Crystal & Functional & Grain boundary segregation free energy [eV] \\
\hline
solid solution of magnesium in titanium at a temperature of 450 K & ML-r²SCAN & -0.17 \\
Mg in Mo at 900 K & ML-r²SCAN & -0.48 \\
solid solution of niobium in titanium at a temperature of 500 K & ML-r²SCAN & -0.25 \\
solid solution of vanadium in rhodium at a temperature of 600 K & ML-r²SCAN & -0.13 \\
F in Ni at 750 K & ML-r²SCAN & -1.43 \\
solid solution of carbon in platinum at a temperature of 450 K & ML-r²SCAN & -0.39 \\
solid solution of gallium in aluminum at a temperature of 900 K & ML-r²SCAN & -0.24 \\
Co in Ru at 900 K & ML-r²SCAN & -0.33 \\
solid solution of gallium in cobalt at a temperature of 850 K & ML-r²SCAN & -0.20 \\
solid solution of iodine in ruthenium at a temperature of 800 K & ML-r²SCAN & -1.41 \\
solid solution of gallium in platinum at a temperature of 400 K & ML-r²SCAN & -0.13 \\
solid solution of chlorine in silver at a temperature of 650 K & ML-r²SCAN & -0.49 \\
solid solution of carbon in nickel at a temperature of 900 K & ML-r²SCAN & -0.79 \\
solid solution of beryllium in copper at a temperature of 650 K & ML-r²SCAN & -0.40 \\
solid solution of oxygen in gold at a temperature of 450 K & ML-r²SCAN & -0.41 \\
solid solution of phosphorus in cobalt at a temperature of 900 K & ML-r²SCAN & -0.83 \\